These calculated values have been blurred a little, so none is exact

Q: What does approximate DFT (r2SCAN) give for Si_i diffusion in hexagonal La2O3 (4+ charge state) (remark: The lowest form's or the saddle's largest moves, in the smaller cell and then in HSE06, add up to over 0.8 Å, so HSE06's value is less sure)?
A: The Em in the (0 0 1) plane is 2.02 eV.

Q: What does approximate DFT (r2SCAN) give for Be_i diffusion in zinc oxide ZnO (2+ charge state)?
A: The Em in the (0 0 1) plane is 1.16 eV.

Task: estimate the approximate DFT (r2SCAN) result for nitrogen-vacancy-assisted migration of nitrogen-site carbon in β-Si3N4 (neutral charge state) (remark: In r2SCAN a form with the empty site further from the guest, or the host further rearranged, lies up to 0.4 eV below the lowest compact form; The program warned of excitonic_instability at the lowest form or on the highest hop, so an electronic state may not be the lowest; At the highest saddle the closed shell isn't the lowest electronic state).
Answer: barrier to migration along, but not necessarily only along, [0 0 1] 5.17 eV

Task: estimate the approximate DFT (r2SCAN) result for W_i diffusion in monoclinic HfO2 (2+ charge state) (remark: The program warned of excitonic_instability at the lowest form or on the highest hop, so an electronic state may not be the lowest; At the highest saddle the closed shell isn't the lowest electronic state; If the spin changes on the way, to 2 unpaired electrons, the barrier in r2SCAN could be as low as 2.65 eV; If the spin changes on the way, to 2 unpaired electrons, the barrier in HSE06 could be as low as 2.78 eV).
Answer: migration energy (Em) parallel to [1 0 1] 3.02 eV

Task: estimate the approximate DFT (r2SCAN) result for Ta_i diffusion in gallium antimonide GaSb (2+ charge state, unpaired electrons: 3) (remark: The search reached its limit of time before it had tried every likely hop, so a lower path is likelier than usual; The lowest form's or the saddle's largest moves, in the smaller cell and then in HSE06, add up to over 0.8 Å, so HSE06's value is less sure).
Answer: barrier to long-range migration in three dimensions 1.58 eV

Task: estimate the approximate DFT (r2SCAN) result for Ti_i diffusion in orthorhombic Si2N2O (2+ charge state, unpaired electrons: 2).
Answer: migration energy (Em) parallel to [0 0 1] 1.57 eV

Q: What does approximate hybrid DFT (HSE06) give for Cr_i diffusion in ordered zinc blende In0.5Ga0.5As (1+ charge state, unpaired electrons: 5)?
A: The Em in the (0 0 1) plane is 0.15 eV.

Task: estimate the approximate hybrid DFT (HSE06) result for Li migration by the interstitial mechanism in ZnTe in F-43m (zinc-blende, charge +1).
Answer: barrier to long-range migration in three dimensions 0.26 eV